Machine-learning estimates for possibly hypothetical materials (not first-principles results).

ML-r²SCAN+rVV10 with HSE06 band edges run on beryllium oxide (11-20)/hexagonal cadmium sulfide (11-20) heterojunction finished: conduction offset (film less substrate) = 5.30 eV